Estimates for ideal, clean interfaces

a SrSb2O6 (10-12) (P-31m)/TlCl (100) (Pm-3m) junction was studied in ML-estimated r2SCAN+rVV10, where its work of interfacial separation equals 0.4 J m-2. a ZrRh3 (100) (Pm-3m)/Ta (111) (Im-3m) junction was studied in ML-estimated r2SCAN+rVV10, where its work of interfacial separation equals 5.8 J m-2. P63/mmc MoTe2(0001) on F-43m SiC(100) was studied in ML-estimated r2SCAN+rVV10, where its work of interfacial separation equals 1.4 J m-2. Within ML-estimated r2SCAN+rVV10, Fm-3m PaAs(100) on Fm-3m NiSi2(110) is found to have a work of interfacial separation of 1.9 J m-2. a Ru4Si3 (001) (Pnma)/YB12 (100) (Fm-3m) junction was studied in ML-estimated r2SCAN+rVV10, where its work of interfacial separation equals 3.9 J m-2. Within ML-estimated r2SCAN+rVV10, Fm-3m LaP(100) on R-3m KNdS2(10-14) is found to have a work of interfacial separation of 1.1 J m-2. Within ML-estimated r2SCAN+rVV10, a Mo2N (100) (I4_1/amd)/RbPrSe2 (0001) (R-3m) junction (remark: this method failed a lab check: work of separation) is found to have a work of interfacial separation of 0.4 J m-2. a MoN (10-10) (P6_3mc)/BaH2 (100) (Pnma) junction was studied in ML-estimated r2SCAN+rVV10 (remark: this method failed a lab check: work of separation), where its work of interfacial separation equals 2 J m-2.